# ML estimates for materials that may not exist (not first-principles results)

1. Cs$_2$Ba$_2$Te$_8$SeI$_2$ in No. 5, at 300 K: ML-r2SCAN+rVV10 isotopically pure lattice thermal conductivity 0.323 W/(m K)
2. CsKCdCl$_4$ in No. 11: ML-r2SCAN+rVV10 mean lattice thermal conductivity with one isotope of each element at 300 K by the Boltzmann equation in r2SCAN 0.40 W/(m K)